Calculated results with some random noise added

We ran approximate DFT-HSE06 on the boron-vacancy pair (B_C–V_Si) in 4H-SiC (remark: B_C–v_Si can rearrange into a lower defect; v_Si can rearrange into a lower defect) and found that its E_bind (energy released on pairing) for (B_C-V_Si)^{+3} formed from B_C^{+1} + V_Si^{0} + 2 h⁺ is 2.17 eV.

When interstitial vanadium diffusion in anatase TiO2 (net charge +5) is calculated with approximate DFT-HSE06, the energy barrier for three-dimensional migration is 2.04 eV.

When the scandium-vacancy pair (Sc_Mg–V_O) in MgO is calculated with approximate DFT-HSE06, the (+1/0) level relative to the valence band maximum is 5.77 eV.

We ran approximate DFT-HSE06 on the aluminum-strontium pair (Al_Hf–Sr_Hf) in o-HfO2 (space group Pca2_1) (remark: the host may rearrange around Al_Hf–Sr_Hf(+3); the host may rearrange around Al_Hf–Sr_Hf(0)) and found that its (+3/0) level relative to the valence band maximum is 0.5 eV.

We ran approximate DFT-HSE06 on F on O's site next to N on O's site in monoclinic ZrO2 (space group P21/c) and found that its E_bind (energy released on pairing) for (F_O-N_O)^{-1} formed from F_O^{0} + N_O^{-1} is 0.25 eV.

We ran approximate DFT-HSE06 on the lithium-lithium pair (Li_Zn–Li_i) in ZnO (remark: Li_Zn probably holds its hole too weakly here) and found that its E_bind (energy released on pairing) for n-type limit, E_F = E_c is 1.06 eV.

We ran approximate DFT-HSE06 on La migration by the interstitial mechanism in BAs (space group F-43m) (zinc-blende, charge +3) (remark: r2SCAN's barrier changed by -0.31 eV from the smaller supercell to the larger, so it may not be converged in the cell's size; The final single points moved r2SCAN's barrier by +0.19 eV, so it depends on the k-points, or on which electronic state a run finds) and found that its energy barrier for three-dimensional migration is 2.48 eV.

When Mg on Ti's site next to a vacancy of O in tetragonal SrTiO3 (space group I4/mcm) is calculated with approximate DFT-HSE06 (remark: sensitive to the host's soft mode; the perfect host can distort, which the reference lacks; the host may rearrange around Mg_Ti(0)), the E_bind (energy released on pairing) for neutral defects is 5.73 eV.

When the fluorine-hydrogen pair (F_S–H_i) in 2H-MoS2 is calculated with approximate DFT-HSE06, the E_bind (energy released on pairing) for (F_S-H_i)^{+2} formed from F_S^{+1} + H_i^{+1} is -0.13 eV.

When N on O's site next to S on O's site in α-quartz SiO2 (space group P3221) is calculated with approximate DFT-HSE06, the (+1/0) level relative to the valence band maximum is 3.68 eV.

When the carbon-carbon pair (C_O–C_O) in alpha-Al2O3 (space group R-3c) is calculated with approximate DFT-HSE06 (remark: C_O–C_O(+8) may not be converged; C_O–C_O(+6) may not be converged; the host may rearrange around C_O–C_O(+8); a level of C_O–C_O may be missing), the (+8/+6) level relative to the valence band maximum is 0.44 eV.

We ran approximate DFT-HSE06 on the lanthanum-lanthanum pair (La_Hf–La_Zr) in monoclinic ordered Hf0.5Zr0.5O2 (space group Pc) (ordered alloy) (remark: the host may rearrange around La_Hf–La_Zr(+2); the host may rearrange around La_Hf(+2); the host may rearrange around La_Zr(+2)) and found that its E_bind (energy released on pairing) for Fermi level at the host's own trapped hole's level is 0.85 eV.

When the gallium-nitrogen pair (Ga_Ge–N_Ge) in Ge is calculated with approximate DFT-HSE06, the (−1/−2) level relative to the valence band maximum is 0.32 eV.

We ran approximate DFT-HSE06 on Sn on Si's site next to interstitial Fe in diamond cubic Si (space group Fd-3m) and found that its E_bind (energy released on pairing) for n-type limit, E_F = E_c is -0.06 eV.

When the boron-carbon pair (B_C–C_i) in cubic C (space group Fd-3m) is calculated with approximate DFT-HSE06, the (−1/−2) level relative to the valence band maximum is 5.44 eV.

When the zinc-vacancy pair (Zn_Sn–V_O) in rutile SnO2 is calculated with approximate DFT-HSE06, the E_bind (energy released on pairing) for (Zn_Sn-V_O)^{0} formed from Zn_Sn^{-2} + V_O^{+2} is 2.46 eV.